README: all listed values are machine-learned estimates of what the stated method would give and should not be cited as calculations or measurements. Some random noise has been added.

What does estimated HSE06 give for the association energy (positive if bound) for neutral pair from neutral constituents of a defect pair of S replacing Se and Li in an interstitial position (S_Se–Li_i) in ZnSe? about 0.41 eV.
The estimated HSE06 data give the association energy (neutral pair from neutral constituents, energy released on pairing) for Sb on the C site next to a Ru interstitial defect (Sb_C–Ru_i) in zinc-blende SiC as about 0.21 eV.
Evaluating the E_bind (neutral defects, energy released on pairing) for Bi on N's site next to interstitial Ta in BN (F-43m) with estimated HSE06 gives 0.8 eV.
Density functional theory with estimated HSE06 puts the association energy (energy cost of separating the pair) for neutral pair from neutral constituents for the C-Hf pair (C_i–Hf_Ga) in wurtzite gallium nitride at 1.8 eV.
